Estimates, from a fitted model

For each compound: ML-estimated volume per atom [Å³]; ML-estimated formation enthalpy [eV per atom]
Th-Pt compound Th2Pt: 26.9 -0.87
UAs2Ti2O10: 13.37 -2.59
cesium hafnium uranium telluride (CsHfUTe5): 35.0 -1.09
Cs1.92Rb0.08U2S3O16: 16.29 -2.31
Th-Al-Co compound ThAlCo: 19.40 -0.46
U-Sn compound U3Sn7: 25.4 -0.34
Na4CaU3O12: 14.03 -3.01
ThH18Se2O17: 10.18 -1.21
cesium uranium manganese selenide (Cs2UMn3Se6): 30.1 -1.26
AmPdCl7: 26.2 -1.38
K2NpF6: 15.52 -3.63
uranium rhodium boride (U2Rh21B6): 12.99 -0.37
uranium silicide (USi4) (P4/mbm, tetragonal): 17.11 -0.32
Th2Si0.4BiN1.6: 23.0 -1.52
iron protactinium oxide (FePaO4): 12.28 -2.90
Ba6Sr4Np2Br4O13: 20.8 -3.12
plutonium magnesium oxide (PuMgO3): 12.09 -3.31
UAsOF9: 15.80 -2.78
Np-Mg-Sn compound Np3MgSn4: 25.9 -0.40